Machine-learning estimates, not calculations

β-Ga2O3, diffusing C interstitials, q = -2 | surrogate r2SCAN | diffusion barrier: 1.48 eV
ZnO, Si atom at an interstitial site in charge state +2, wurtzite | ML-r2SCAN | long-range migration barrier: 0.99 eV
tetragonal ZrO2, Ni atom at an interstitial site in the +2 charge state | ML-r2SCAN | activation energy for migration: 2.15 eV
CoSi2, Pt_Si with a neighbouring V_Si, fluorite-type | estimated r2SCAN | kinetic barrier to long-range diffusion: 1.88 eV
InP in F-43m, Cl substituting P and migrating via a P vacancy in the -1 charge state, zinc-blende | ML-HSE06 | migration barrier: 2.31 eV
ZnSe in F-43m, Fe in interstitial configuration carrying total charge +1, zinc-blende | ML-predicted r2SCAN | migration barrier: 0.37 eV
CaF2, S interstitial, q = -2, fluorite-type | ML-estimated r2SCAN | migration barrier: 1.59 eV
GaP, vanadium diffusing interstitially, +3 charge state | ML-HSE | migration barrier: 1.49 eV
Si2N2O in Cmc21, Ta interstitial with charge 0, orthorhombic | estimated HSE06 | activation energy for migration: 0.95 eV
HfO2 in Pca21, Se(O) diffusing via V(O) carrying total charge 0, polar orthorhombic | ML-estimated r2SCAN | migration barrier: 2.85 eV
bixbyite Y2O3, vacancy-mediated Lu_Y (V_Y partner) [-3] | ML-predicted r2SCAN | activation energy for migration: 2.86 eV
SiC in F-43m, Bi on C moving with a neighbouring V_C in the -2 charge state, 3C | surrogate r2SCAN | migration barrier: 4.76 eV
TiC, Ti-site Zr with an adjacent Ti vacancy, rock-salt | surrogate r2SCAN | hopping barrier for long-range diffusion: 5.18 eV
hexagonal La2O3, -2 state of the C_La–V_La complex | surrogate HSE06 | rate-limiting migration barrier: 1.95 eV
Al2O3, Sr(Al) diffusing via V(Al) [-4], corundum | estimated r2SCAN | hopping barrier for long-range diffusion: 2.68 eV
rhombohedral LaAlO3, Au in interstitial configuration in charge state +1 | surrogate r2SCAN | migration barrier: 1.21 eV
ZnTe in F-43m, H on interstitial sites in the -1 charge state, zinc-blende | ML-predicted r2SCAN | activation energy for migration: 0.85 eV
AlN in P63mc, interstitial chromium diffusion, wurtzite, charge +1 | ML-predicted r2SCAN | migration barrier: 2.13 eV
cuprite Cu2O, mobile interstitial Ta in charge state 0 | ML-estimated HSE06 | rate-limiting migration barrier: 0.73 eV
GaN in P63mc, interstitial Cu diffusion, wurtzite, charge +2 | surrogate r2SCAN | long-range migration barrier: 0.83 eV
LiTaO3, Si on interstitial sites with charge +4, rhombohedral | ML-HSE06 | activation energy for migration: 2.15 eV
TiO2 in P42/mnm, diffusing Hf interstitials with charge +2, rutile | ML-predicted r2SCAN | migration enthalpy: 1.78 eV
SnO, Mg in interstitial configuration with charge +2, tetragonal | ML-predicted r2SCAN | long-range migration barrier: 0.69 eV
SiO2, Te_O-V_O pair [0], α-quartz | ML-predicted r2SCAN | activation energy for migration: 4.86 eV